Values estimated by a neural network for real and hypothetical materials

Formula & Space group & System & Theory & Remark & Result \\
\hline
LiSr3BAs6O20 & P4_2/mnm, No. 136 & - & ML-r2SCAN & - & elastic shear modulus 52 GPa \\
amorphous Hf28.9Lu8B3.2O29.9N29.9 & - & - & ML-r2SCAN+rVV10 & a learned potential made the glass & ρ 9.6 g cm⁻³ \\
Ga8Pd3Sm3 & Immm, No. 71 & - & ML-PBEsol & - & electrical resistivity at 300 K 49 μΩ-cm \\
AlSb/In0.5625Al0.4375As0.5Sb0.5 interface, pseudomorphic on GaSb(001) & - & - & ML-HSE06+SOC & this method failed a lab check & band offset VBM(first layer) − VBM(second layer) 0.0 eV \\
TaCsPS6 & P2_1/c, No. 14 & - & ML-HSE06 & - & predicted band gap E_g 2.6 eV \\
Sc3Ta8Co6Rh3C10 & Cmmm & - & ML-HSE06 & - & predicted band gap E_g 0.0 eV \\
SrZr2Ti2N6 & Pmn21 & - & ML-r2SCANh & - & heat of formation -1.7 eV/atom \\
RuMnF6 & P1, No. 1 & - & ML-r2SCAN+U & - & effective mass (holes) 9 m0 \\
PdBeSnF6 & P-31c, No. 163 & - & ML-r2SCAN & - & electron effective mass 25 m0 \\
Zn4CuBi2K & Cmc2_1, No. 36 & (130) facet & ML-r2SCAN+rVV10 & - & γ_surf 0.5 J m⁻² \\
interface between Ru3Zn and Al2O3 & - & - & ML-r2SCAN & a learned potential made the glass; this method failed a lab check & effective work function (EWF) 4.2 eV \\
cubic MgS(100)/hexagonal C(0001) & - & - & ML-r2SCAN+rVV10 & this method failed a lab check & work of separation per unit area 0.3 J m⁻² \\